Mo35Si13B52 glass | ML-r²SCAN (remark: a learned potential made the glass) | formation energy relative to the pure elements: -0.06 eV per atom
B6C94 glass (3.193 g/cc) | ML-r2SCAN+rVV10 (remark: a learned potential made the glass) | formation energy relative to the pure elements: 0.57 eV per atom
In27Si25As35Te13 glass | ML-r2SCAN+rVV10 (remark: a learned potential made the glass) | formation energy relative to the pure elements: -0.12 eV per atom
Hf0.94Al0.06O1.133N0.558 glass | ML-r2SCAN+rVV10 (remark: a learned potential made the glass) | formation energy relative to the pure elements: -3.01 eV per atom